# Properties predicted by machine learning for real and hypothetical materials (not first-principles results)

Calculations on LaPd₅Fe₇ (Imm2, #44) with ML-r2SCAN yield a minimum plasma frequency of 2.83 eV.
With ML-r2SCAN, we obtain for LaNdCr₂Ga₃W₂ (I4/mmm, #139) a minimum plasma frequency of 1.78 eV.
With ML-r2SCAN, we obtain for Ba₄Pd₃Cu (I4/mmm, #139) a minimum plasma frequency of 3.07 eV.
With ML-r2SCAN, we obtain for Y₂Mn₄In₃Si (P4̄m2, #115) a minimum plasma frequency of 1.54 eV.
With ML-r2SCAN, we obtain for Zr₂WGe₂ (P4/mbm, #127) a minimum plasma frequency of 2.36 eV.
Calculations on K₂Pd₅AlAs₂ (I4/mmm, #139) with ML-r2SCAN yield a minimum plasma frequency of 1.01 eV.
With ML-r2SCAN, we obtain for SrThGa (Pnma) a minimum plasma frequency of 1.12 eV.
Calculations on Sr₈Au₂Zn (C2/m, #12) with ML-r2SCAN yield a minimum plasma frequency of 1.88 eV.
Calculations on V₄Ga₇Ge₄Pt (P4̄m2, #115) with ML-r2SCAN yield a minimum plasma frequency of 1.21 eV.
With ML-r2SCAN, we obtain for ZnCrGe2Rh2 (P1) a minimum plasma frequency of 1.48 eV.
Calculations on La₂GeAlSe₄ (Immm, #71) with ML-r2SCAN+rVV10 yield a minimum plasma frequency of 1.16 eV.
Calculations on Sr₂Ni₁₂As₇ (P6̄, #174) with ML-r2SCAN yield a minimum plasma frequency of 1.80 eV.
With ML-r2SCAN, we obtain for ZrPS (P6/mmm, #191) a minimum plasma frequency of 1.21 eV.
With ML-r2SCAN, we obtain for Ba₃Mg₃Al₈ (Immm, #71) a minimum plasma frequency of 2.40 eV.
With ML-r2SCAN, we obtain for La3FeC3 (Cmcm) a minimum plasma frequency of 1.18 eV.
With ML-r2SCAN, we obtain for Sc₆NbFeSn₆Pt₅ (P1, #1) a minimum plasma frequency of 1.15 eV.